Output of a DFT surrogate (not calculations)

CaSe(100)/Ge2Sb2Te5(0001) / ML-r²SCAN+rVV10 with HSE06 band edges / band offset VBM(CaSe) − VBM(Ge2Sb2Te5) -0.51 eV
a-Ge28.2Hf7.5O50.2N14.1 / ML-r²SCAN with HSE06's shift (remark: a learned potential made the glass; this method failed a lab check) / predicted Tauc-plot optical bandgap 3.84 eV
LaAl0.25Lu0.75O3/SrHfO3 on Ba0.5Sr0.5HfO3(001) / an ML model of a dielectric-dependent hybrid with spin–orbit coupling (remark: this method failed a lab check) / band offset VBM(LaAl0.25Lu0.75O3) − VBM(SrHfO3) 0.88 eV
GaAs0.1875Sb0.8125–AlAs0.5625Sb0.4375 heterointerface on a (001) InAs substrate / ML-HSE06 with spin–orbit coupling (remark: this method failed a lab check) / band offset CBM(AlAs0.5625Sb0.4375) − CBM(GaAs0.1875Sb0.8125) 0.28 eV
YBiWO6 (yttrium bismuth tungsten oxide) [P-31c], (10-12) slab, from the bulk band edges / ML-r2SCAN meta-GGA / E_vac − E_VBM 6.17 eV
CuGaSe2(101)/tetragonal BaTiO3(210) / ML-r²SCAN+rVV10 with HSE06 band edges / band offset VBM(CuGaSe2) − VBM(BaTiO3) 2.20 eV
PaHICl [R3m] / ML-HSE06 hybrid DFT / predicted E_gap 0.57 eV
Al0.125Ga0.875Sb–Hg0.0625Cd0.9375S heterointerface on a (001) InP substrate / ML-HSE06 with spin–orbit coupling (remark: this method failed a lab check) / band offset VBM(Al0.125Ga0.875Sb) − VBM(Hg0.0625Cd0.9375S) 2.05 eV
Zr7SnO8Se8 [R3], (01-12) surface / ML-r2SCAN meta-GGA / E_vac − E_VBM 5.98 eV
MoP(10-11)/TeO2(100) interface / ML-r²SCAN+rVV10 with HSE06 band edges (remark: this method failed a lab check) / Schottky barrier Φ_n 1.90 eV
1L BiOI on a MoSi2(110) electrode / ML-r²SCAN+rVV10 / work per unit area to rigidly separate the interface 0.59 J m-2
Mg2NF(101)/ferroelectric orthorhombic ZrO2(100) interface / ML-r²SCAN+rVV10 (remark: this method failed a lab check) / work of interfacial separation 1.55 J m-2
C13H11N [P21] / ML-r²SCAN+rVV10 / m_h* 6.7 m₀
WS2(0001)/RbAlF4(001) interface / ML-r²SCAN+rVV10 (remark: this method failed a lab check) / work of interfacial separation 0.19 J m-2
K3InO3 (potassium indium oxide) [P63/m], (10-12) slab / ML-r2SCAN meta-GGA / surface energy γ 0.43 J m-2
amorphous ZrO2 with a Si3Cr overlayer, with 7 interfacial O atoms per nm² / ML-r2SCAN meta-GGA (remark: a learned potential made the glass) / unrelaxed W_ad 2.79 J m-2
Gd2Mo3O12 (gadolinium molybdenum oxide) [Pbcn], interstitial Gd (Gd_i), in the growth that favours it most / ML-r²SCAN with HSE06 band edges (remark: further charges may be stable) / ΔH_f (E_F = E_VBM + E_g/2) 0.97 eV
monolayer InSe on Cu(111) / ML-r²SCAN+rVV10 with HSE06 band edges (remark: this method failed a lab check) / Schottky barrier Φ_n 0.23 eV
InCdPS [P-1], diffusion of interstitial S, path: the easiest / ML-HSE06 on a learned potential's paths / diffusion barrier 0.72 eV
ThTlAgF6 (thorium thallium silver fluoride) [Cc] / ML-r²SCAN and r²SCAN+rVV10 / high-frequency relative permittivity 2.88
Cu2RuO3 (copper ruthenium oxide) [R-3m], (0001) slab / an ML model of the study of adsorption in HSE06 (starting from r²SCAN's structures) / nitrogen adsorption energy calculated with the HSE06 hybrid functional 1.48 eV
fcc Ni, dilute limit of Pd doping / ML-r2SCAN meta-GGA / dissolution energy from the elemental solute 0.34 eV
BaNd4Cu5Si15 [I4], (110) surface / ML-r2SCAN meta-GGA / surface energy γ 1.02 J m-2
AlGaSiO4 [P63], single Al ↔ Si site swap, charge: 0 / ML-r2SCAN meta-GGA / close anti-site pair energy 1.05 eV
Ni3Zn2B (nickel zinc boride) [C2/m] / ML-r2SCAN meta-GGA / B_0 182 GPa
cubic WCaBa2O6(111) slab, from the bulk band edges / ML-HSE06 hybrid DFT / E_vac − E_VBM 3.87 eV
MgAg2SiS4 [I-4] / ML-r2SCAN meta-GGA / B_0 64 GPa
β-Al1.25In0.25Ga0.5O3/β-Al0.75Ga1.25O3 on β-Ga2O3(001) / an ML model of a dielectric-dependent hybrid with spin–orbit coupling (remark: this method failed a lab check) / band offset VBM(β-Al1.25In0.25Ga0.5O3) − VBM(β-Al0.75Ga1.25O3) -0.16 eV
1L MoTe2 on a NbC(100) electrode / ML-r²SCAN+rVV10 with HSE06 band edges (remark: this method failed a lab check) / Schottky barrier Φ_n 0.25 eV
CsRbGa2Br8 (cesium rubidium gallium bromide) [R-3] / ML-r2SCAN meta-GGA / optical dielectric constant calculated with r2SCAN 2.87
Fe(110)/Gd3GaO6(110) interface / ML-r²SCAN+rVV10 with HSE06 band edges (remark: this method failed a lab check; 4f levels left out) / Schottky barrier Φ_n 1.83 eV
ScMg2N2H(11-20) slab [R3m] / ML-r2SCAN meta-GGA / E_vac − E_VBM 4.14 eV